Output of a DFT surrogate for known or invented materials (not simulated directly)

Calculations on CaMgGe₂Pb₂O₈ [P1̄] with ML-r2SCAN yield an electronic permittivity of 4.02.

With ML-HSE06, we obtain for Rb₂SnI₆O₁₈ [P1̄] an electronic permittivity of 3.49.

Calculations on K₂Ti₆O₁₃ (potassium hexatitanate) [C2/m] with ML-r2SCAN yield an electronic permittivity by r2SCAN of 4.78.

Calculations on Sn₂MgY₃P₁₅O₄₇ [Cmcm] with ML-HSE06 yield an electronic permittivity of 2.45.

With ML-r2SCAN, we obtain for ScSO₅H [C2/c] an electronic permittivity by r2SCAN of 2.92.

With ML-HSE06, we obtain for RhAl₃S₆ [I4̄] an electronic permittivity of 6.03.

With ML-HSE06, we obtain for Fe₂Ba₂O₃S₂ [I4/mmm] an electronic permittivity of 5.60.

Calculations on MgYLiTe₃ [P6₃22] with ML-HSE06 yield an electronic permittivity of 7.57.

With ML-r2SCAN, we obtain for ordered Li₂Se₀.₅S₀.₅ [P4mm] an electronic permittivity of 3.85.

Calculations on ordered Sn₀.₂₅Si₀.₇₅C [P6₃mc] with ML-r2SCAN yield an electronic permittivity by r2SCAN of 7.07.

With ML-HSE06, we obtain for MgKAsO₄ [Pna2₁] an electronic permittivity of 2.36.

With ML-r2SCAN, we obtain for Sr8Cd2GeSi5O16(BO3)4 [P2] an electronic permittivity of 2.92.

Calculations on K2YF5 [Immm] with ML-HSE06 yield an electronic permittivity of 1.95.

Calculations on AgCu₇Sc₈Mg₁₆As₁₆Se₈ [Cc] with ML-r2SCAN yield an electronic permittivity by r2SCAN of 10.7.

Calculations on AlLiC [R3̄m] with ML-r2SCAN yield an electronic permittivity of 6.72.

Calculations on LiHF2 [I4/mcm] with ML-HSE06 yield an electronic permittivity of 1.91.

With ML-r2SCAN, we obtain for CaTlNaO₃ [P2₁/m] an electronic permittivity of 4.27.

Calculations on YTeF [P4/nmm] with ML-HSE06 yield an electronic permittivity of 7.07.

With ML-r2SCAN, we obtain for Li2SnTe3 [Cc] an electronic permittivity by r2SCAN of 6.67.

With ML-HSE06, we obtain for Ti2MnVCu4O11 [C2] an electronic permittivity of 6.40.

With ML-HSE06, on the structure from r2SCAN, we obtain for ordered Mg₀.₈Cd₀.₂S [I4̄m2] an electronic permittivity in HSE06 of 4.00.

With ML-HSE06, we obtain for MoFeF₆ [P4₁22] an electronic permittivity of 2.69.

With ML-r2SCAN, we obtain for Tl₂GeTe₄ [Pnma] an electronic permittivity by r2SCAN of 14.0.

Calculations on Nd2Si2S7 [Fd-3m] with ML-r2SCAN yield an electronic permittivity of 7.44.